ML-r²SCAN predicts that Na3SnGe2P3 (space group Cm) has an electronic permittivity by r2SCAN of 9.0. ML-r2SCAN+rVV10 predicts that Ag(111) on MgB2(10−11) (remark: this method failed a lab check) has a work of separation of 2.02 J/m². ML-HSE06 gives Mg2OF5 (space group C2/m) an estimated band gap of 4.18 eV. ML-r²SCAN predicts that Cs3ClF6 (space group Immm) has an electronic permittivity by r2SCAN of 2.36. ML-r²SCAN gives CaMgScBiO6 (space group R-3) a static permittivity of 14.9. ML-r2SCAN+U predicts that Sr3VSi2O8 (space group P-3m1) has an estimated band gap of 2.88 eV. an ML model of a learned potential gives amorphous As10Ge11Si7Se49S23 a density of 3.34 g/cm³. ML-r2SCAN+rVV10 predicts that C12H15N3O (space group P-1) has a shear modulus of 5.8 GPa.